AlLa₃B₂N₆ in P2₁, no. 4 by ML-r²SCAN (remark: without LO-TO splitting) => highest zone-center phonon frequency 1355 cm-1
La2PbSO7 in Pm-3m by ML-r2SCAN+rVV10 (remark: without LO-TO splitting) => highest zone-center phonon frequency 847 cm-1
Pd₃BaO₇ in R-3, no. 148 by ML-r2SCANh (remark: without LO-TO splitting) => highest zone-center phonon frequency 639 cm-1
GaVSiF₆ in P3m1, no. 156 by ML-r²SCAN (remark: without LO-TO splitting) => highest zone-center phonon frequency 719 cm-1
CoK₂S₂ in Ibam, no. 72 by ML-r2SCAN+rVV10 (remark: without LO-TO splitting) => highest zone-center phonon frequency 315 cm-1
SnSb in Pbca by ML-r²SCAN (remark: without LO-TO splitting) => highest zone-center phonon frequency 178 cm-1
CuAcCaTeSe₂ in Cmcm, no. 63 by ML-r2SCAN+rVV10 (remark: without LO-TO splitting) => highest zone-center phonon frequency 194 cm-1
HfK₄Te₄ in P4₂/nmc, no. 137 by ML-r2SCAN+rVV10 (remark: without LO-TO splitting) => highest zone-center phonon frequency 207 cm-1
GdRbS₂ in R-3m, no. 166 by ML-r2SCAN+rVV10 (remark: without LO-TO splitting) => highest zone-center phonon frequency 269 cm-1
Cu4SiAg8Po3O16 in R-3 by ML-r²SCAN (remark: without LO-TO splitting) => highest zone-center phonon frequency 764 cm-1
Y₂Te₃ (diyttrium tritelluride) in C2/m, no. 12 by ML-r2SCAN+rVV10 (remark: without LO-TO splitting) => highest zone-center phonon frequency 188 cm-1
C₈H₁₅AlN₄O₈P₂ in P-1, no. 2 by ML-r²SCAN (remark: without LO-TO splitting) => highest zone-center phonon frequency 3506 cm-1
V₇AsO₈F₁₁ in Pnma, no. 62 by ML-r2SCAN+U (remark: without LO-TO splitting) => highest zone-center phonon frequency 953 cm-1
CuF₂ (copper difluoride) in C2/m, no. 12 by ML-r2SCAN+rVV10 (remark: without LO-TO splitting) => highest zone-center phonon frequency 530 cm-1
PdAlCuF₆ in P312, no. 149 by ML-r2SCAN+U (remark: without LO-TO splitting) => highest zone-center phonon frequency 563 cm-1
TlFrBr₄ in P2₁2₁2₁, no. 19 by ML-r2SCAN+rVV10 (remark: without LO-TO splitting) => highest zone-center phonon frequency 205 cm-1